Estimated by a model fitted to DFT

Compound  Symmetry  Case  Theory  Remark  Result
sapphire (Al2O3)  -  Li on the Al site adjacent to Zn on the Al site (Li_Al–Zn_Al)  ML-estimated HSE06  -  E_b for Fermi energy at the conduction band edge (isolated defects minus complex) -0.94 eV
rutile SnO2  -  v_Sn-mediated Cd_Sn diffusion, q=-6  surrogate r2SCAN  -  migration barrier 2.04 eV
3C-SiC  F-43m  Sc on the C site adjacent to a H interstitial defect (Sc_C–H_i)  ML-HSE06  -  E_b for neutral pair from neutral constituents (isolated defects minus complex) 2.6 eV
2H-MoS2  -  C on the S site adjacent to a Li interstitial defect (C_S–Li_i)  ML-estimated HSE06  shallow levels aren't counted  donor level (+/0) above E_v 0.17 eV